Estimated by a model fitted to DFT

With estimated r²SCAN+rVV10, we obtain for Pm-3m BaMoO3(110) on Fm-3m PaAs(100) a work of separation of 2.32 J/m².
Calculations on indium (101) on a CaCd2P2 (10-11) substrate with estimated r²SCAN+rVV10 (remark: this method failed a lab check: work of separation) yield a work of separation of 0.74 J/m².
With estimated r²SCAN+rVV10, we obtain for P42/mnm IrO2(100) on Pm-3m Ti3AlN(100) a work of separation of 4.73 J/m².
Calculations on zinc gallate (100) on a lithium iodide (110) substrate with estimated r²SCAN+rVV10 yield a work of separation of 0.98 J/m².
Calculations on Pm-3m CoGa(110) on P4/nmm TaMoN(001) with estimated r²SCAN+rVV10 yield a work of separation of 1.86 J/m².
Calculations on hafnium (10-11) on a zirconium diboride (11-20) substrate with estimated r²SCAN+rVV10 yield a work of separation of 5.01 J/m².
Calculations on Zr3Al3C5 (0001) on a sodium chloride (100) substrate with estimated r²SCAN+rVV10 (remark: this method failed a lab check: work of separation) yield a work of separation of 0.42 J/m².
With estimated r²SCAN+rVV10, we obtain for Fm-3m CaF2(110) on P21/c Ca3WO6(001) a work of separation of 1.12 J/m².
With estimated r²SCAN+rVV10, we obtain for rhombohedral lanthanum aluminate (10-14) on a potassium chloride (110) substrate a work of separation of 0.55 J/m².
With estimated r²SCAN+rVV10, we obtain for hafnium digermanide (010) on a ruthenium (10-11) substrate a work of separation of 4.53 J/m².
Calculations on titanium (10-10) on a Sb2Te2Se (0001) substrate with estimated r²SCAN+rVV10 (remark: this method failed a lab check: work of separation) yield a work of separation of 2.73 J/m².
With estimated r²SCAN+rVV10, we obtain for cadmium tin arsenide (110) on a thorium diselenide (101) substrate a work of separation of 0.63 J/m².
With estimated r²SCAN+rVV10, we obtain for hexagonal copper aluminum oxide (10-10) on a ScNiSb (110) substrate a work of separation of 0.88 J/m².
Calculations on Fm-3m Cu(110) on Pmmn TaNi3(010) with estimated r²SCAN+rVV10 yield a work of separation of 4.09 J/m².
Calculations on palladium (111) in contact with alumina (0001) (corundum structure) with estimated r²SCAN+rVV10 (remark: this method failed a lab check: a work of adhesion's change between two substrates) yield a work of separation of 1.33 J/m².
Calculations on Pm-3m SmRh(111) on F-43m InP(111)B with estimated r²SCAN+rVV10 (remark: this method failed a lab check: work of separation) yield a work of separation of 2.78 J/m².